Surrogate-model predictions for known or invented materials:

According to ML-r2SCAN+rVV10, the Bi$_2$Se$_3$ monolayer/Mg(10$\bar{1}$0) interface has a unrelaxed work of separation of 1.86 J/m².

According to ML-r2SCAN+rVV10, the Bi$_2$Te$_3$ monolayer/Bi(0001) interface has a unrelaxed work of separation of 0.34 J/m².

According to ML-r2SCAN+rVV10, monolayer antimonene on Co(10-10) has a unrelaxed work of separation of 2.33 J/m².

According to ML-r2SCAN+rVV10, the SnS$_2$ monolayer/Sn(101) interface has a unrelaxed work of separation of 0.53 J/m².

At the ML-r2SCAN+rVV10 level, the WS$_2$ monolayer/Cu(111) interface shows a unrelaxed work of separation of 0.83 J/m².

At the ML-r2SCAN+rVV10 level, the WSi$_2$N$_4$ monolayer/Ga(010) interface shows a unrelaxed work of separation of 0.26 J/m².

At the ML-r2SCAN+rVV10 level, the HfS$_2$ monolayer/Ni(100) interface shows a unrelaxed work of separation of 1.76 J/m².

According to ML-r2SCAN+rVV10, the WSSe monolayer (S side down)/Ti$_2$CCl$_2$ interface has a unrelaxed work of separation of 0.29 J/m².

At the ML-r2SCAN+rVV10 level, the BiOCl monolayer/Re(10$\bar{1}$0) interface shows a unrelaxed work of separation of 0.64 J/m².

At the ML-r2SCAN+rVV10 level, the PbI$_2$ monolayer/VN(100) interface shows a unrelaxed work of separation of 0.29 J/m².

According to ML-r2SCAN+rVV10, monolayer SnSe on Pd(100) has a unrelaxed work of separation of 2.52 J/m².

At the ML-r2SCAN+rVV10 level, the WSe$_2$ monolayer/TiN(100) interface shows a unrelaxed work of separation of 0.64 J/m².

At the ML-r2SCAN+rVV10 level, the Bi$_2$Te$_3$ monolayer/Au(111) interface shows a unrelaxed work of separation of 0.75 J/m².

According to ML-r2SCAN+rVV10, monolayer PtTe2 on CoSi2(110) has a unrelaxed work of separation of 1.15 J/m².

At the ML-r2SCAN+rVV10 level, monolayer InSe on Re(0001) shows a unrelaxed work of separation of 2.33 J/m².

According to ML-r2SCAN+rVV10, monolayer GaSe on Rh(100) has a unrelaxed work of separation of 1.29 J/m².

At the ML-r2SCAN+rVV10 level, monolayer ZrS3 on Ga(010) shows a unrelaxed work of separation of 0.88 J/m².

According to ML-r2SCAN+rVV10, monolayer GaSe on Pd(110) has a unrelaxed work of separation of 1.24 J/m².

At the ML-r2SCAN+rVV10 level, the BiOI monolayer/In(001) interface shows a unrelaxed work of separation of 0.30 J/m².

At the ML-r2SCAN+rVV10 level, monolayer WSSe (Se side down) on Cu3Au(111) shows a unrelaxed work of separation of 0.65 J/m².

According to ML-r2SCAN+rVV10, the TiS$_3$ monolayer/Pb(111) interface has a unrelaxed work of separation of 0.50 J/m².

At the ML-r2SCAN+rVV10 level, the HfSe$_2$ monolayer/Bi(0001) interface shows a unrelaxed work of separation of 0.29 J/m².

At the ML-r2SCAN+rVV10 level, the InSe monolayer/Pb(110) interface shows a unrelaxed work of separation of 0.35 J/m².

At the ML-r2SCAN+rVV10 level, monolayer WSe2 on Sb(0001) shows a unrelaxed work of separation of 0.26 J/m².

According to ML-r2SCAN+rVV10, the arsenene monolayer/NiAl(110) interface has a unrelaxed work of separation of 1.11 J/m².

At the ML-r2SCAN+rVV10 level, the Sb$_2$Te$_3$ monolayer/Ti(10$\bar{1}$1) interface shows a unrelaxed work of separation of 4.44 J/m².

At the ML-r2SCAN+rVV10 level, monolayer ZrS3 on Rh(111) shows a unrelaxed work of separation of 2.56 J/m².

According to ML-r2SCAN+rVV10, the GaTe monolayer/Ir(111) interface has a unrelaxed work of separation of 1.23 J/m².

At the ML-r2SCAN+rVV10 level, the WSi$_2$N$_4$ monolayer/Rh(111) interface shows a unrelaxed work of separation of 0.54 J/m².

At the ML-r2SCAN+rVV10 level, the GaTe monolayer/ZrSiTe interface shows a unrelaxed work of separation of 0.24 J/m².

According to ML-r2SCAN+rVV10, the GeS monolayer/Td-MoTe$_2$ interface has a unrelaxed work of separation of 0.31 J/m².

According to ML-r2SCAN+rVV10, the MoSi$_2$N$_4$ monolayer/As(01$\bar{1}$2) interface has a unrelaxed work of separation of 0.32 J/m².